Estimated by a model fitted to DFT

calcium difluoride (Fm-3m), As_i migration, fluorite-type, 1+ charge state / ML-estimated r2SCAN / migration barrier 1.14 eV
lanthanum sesquioxide (P-3m1), S_i migration, hexagonal, neutral charge state / estimated HSE06 / migration barrier 0.99 eV
yttrium oxide fluoride (R-3m), Sr_i migration, rhombohedral, 2+ charge state / ML-estimated r2SCAN / migration barrier 2 eV
zinc telluride (F-43m), He_i migration, zinc-blende, neutral charge state / estimated r2SCAN / migration barrier 0.71 eV